Rough figures, taken from calculations and perturbed at random.

For Fe in place of Al or Ga at the interface of Al0.5Ga0.5As on GaAs(001) (1.56×10¹⁴ per cm²), the approximate DFT-r2SCAN segregation energy (from the interior of Al0.5Ga0.5As) is 0.03 eV.
At the approximate r²SCAN+rVV10 with HSE06 band edges level, the conduction offset (film less substrate) for P-3m1 HfS2(0001) on I-42m Cu2CdSnTe4(001) is -0.5 eV.
This section concerns monoclinic NdNbO4(22-1) grown on trigonal ZrSe2(0001) (remark: 4f levels left out), whose conduction offset (film less substrate) in approximate r²SCAN+rVV10 with HSE06 band edges is 1.41 eV.
For the Be0.6Ga0.4O1.2/4H-SiC heterojunction (remark: a learned potential made the glass; this method failed a lab check: barrier for electrons), the approximate r²SCAN with hybrid band edges electron barrier is about 0.40 eV.
System: a Σ17(410) grain boundary in Cu, second form, with C for its tight atom; functional: approximate r²SCAN (Ansatz, on a learned potential's structure, mesh ang: 32); segregation energy per defect: -1.09 eV.
According to approximate DFT-HSE06, the transition level below conduction band (-1/-2) for S on P's site next to a vacancy of Ga in zinc-blende GaP (F-43m) equals 0.9 eV.
For the hole barrier from the lower sheet into the upper for Mo0.25W0.75S2 on HfS2 (remark: this method failed a lab check: barrier for holes), the approximate r²SCAN+rVV10 with HSE06 band edges value is -0.79 eV.
Question: For the crystalline MoWC2–ZrO2 interface, with 2 O/nm² at the interface (remark: a learned potential made the glass), what is the unrelaxed work of separation in approximate DFT-r2SCAN? Answer: 2.71 J/m².
Density functional theory with approximate LDA (VASP, on a learned potential's structure, mesh ang: 32) puts the segregation energy per defect for a (10-11) grain boundary in Ru with C in hole 2 at -1.08 eV.
Evaluating the work of separation for Cmcm FeAl6(001) on Pnma ZrPtGe(100) with approximate r²SCAN+rVV10 gives about 3.2 J/m².
Q: What is the approximate r²SCAN (VASP, on a learned potential's structure, coarse mesh) segregation energy per defect for Cu Σ5(310) GB + 3 O_i (sites 1, 2, 3)? A: about -0.76 eV.
[approximate DFT-HSE06] The transition level above valence band (-1/-2) for the Ga–Ga complex (GaSn–GaSn) in tetragonal rutile SnO2 is 1.65 eV.
The entry for the F–P complex (FO–PSi) in hafnon (HfSiO4) records the approximate DFT-HSE06 binding energy (positive if they attract) (between neutral defects) as about 3.70 eV.
Within the approximate DFT-r2SCAN approximation, the transition level above valence band (+2/0) for the F–H complex (F_{O}–H_{i}) in cubic Y2O3 takes the value about 2.27 eV.
We consider Cd in place of Al or Ga at the interface of AlAs on GaAs(001) (1.56×10¹⁴ per cm²), for which the approximate DFT-HSE06 energy relative to the main interface site (in place of Ga, in the second atomic layer of GaAs) is -0.05 eV.
The approximate DFT-r2SCAN number for the metastable transition level above valence band (+1/0) of the N–Si complex (NAs–SiGa) in cubic GaAs is 0.8 eV.
Applied to the hexagonal TaB2(10-11)/orthorhombic LaOS(201) interface (remark: this method failed a lab check: work of separation), approximate r²SCAN+rVV10 gives the work of separation as 1.68 J/m².
For the binding energy (positive if they attract) (between neutral defects) for the Ga–vacancy complex (GaIn–VO) in bixbyite In2O3 (Ia-3, cubic), the approximate DFT-HSE06 value is about 0.6 eV.
